Approximate values from a learned model (not simulated directly)

We ran ML-r2SCAN on V_Na^× in NaMg4As3 (space group P4/mmm) (Na-rich) and found that its defect formation energy is 1.9 eV.
When V_O^× in Rb3KMo2O8 (space group P-3m1) (O-rich) is calculated with ML-r2SCAN, the defect formation energy is 5.0 eV.